Estimates, from a fitted model

LuGd3O6's room-temperature ML-estimated thermal conductivity is 4.46 W/(m K).